{"formula": "ThCo3 intermetallic", "sg": "Cmcm", "xc": "ML-r2SCAN", "unscreened plasma energy of free electrons [eV]": 2.39}
{"formula": "CaAu4Sn", "sg": "C222", "xc": "ML-r2SCAN", "unscreened plasma energy of free electrons [eV]": 4.40}
{"formula": "holmium iridium phosphide (HoIrP)", "sg": "Pnma", "xc": "ML-r2SCAN", "unscreened plasma energy of free electrons [eV]": 3.10}
{"formula": "Sc5Ru6Si", "sg": "Immm", "xc": "ML-r2SCAN", "unscreened plasma energy of free electrons [eV]": 4.39}
{"formula": "Co2Ni5Ag intermetallic", "sg": "Immm", "xc": "ML-r2SCAN", "unscreened plasma energy of free electrons [eV]": 6.07}
{"formula": "Mg12AuTb3 intermetallic", "sg": "P4/mmm", "xc": "ML-r2SCAN", "unscreened plasma energy of free electrons [eV]": 3.95}
{"formula": "manganese zirconium nitride (Mn3ZrN4)", "sg": "Cmmm", "xc": "ML-r2SCAN", "unscreened plasma energy of free electrons [eV]": 3.39}
{"formula": "PdCuCa intermetallic", "sg": "C2/m", "xc": "ML-r2SCAN", "unscreened plasma energy of free electrons [eV]": 4.60}
{"formula": "Zr2Ga3Al intermetallic", "sg": "P6_3/mmc", "xc": "ML-r2SCAN", "unscreened plasma energy of free electrons [eV]": 2.70}
{"formula": "CaCoIr intermetallic", "sg": "Imma", "xc": "ML-r2SCAN", "unscreened plasma energy of free electrons [eV]": 4.12}
{"formula": "SrLa3Ag4", "sg": "P4/mmm", "xc": "ML-r2SCAN", "unscreened plasma energy of free electrons [eV]": 4.33}
{"formula": "Ca3In4Ni3Ge4Pt2", "sg": "Immm", "xc": "ML-r2SCAN", "unscreened plasma energy of free electrons [eV]": 3.97}